At the ML-DFT-r2SCAN level, Y$_{6}$PdAs$_{2}$ (Imm2) shows a ΔH$_{f}$ of -0.9 eV per atom.

At the ML-DFT-r2SCAN level, Ca$_{4}$VFe$_{5}$Pb$_{7}$O$_{23}$ (P2$_{1}$) shows a ΔH$_{f}$ of -1.9 eV per atom.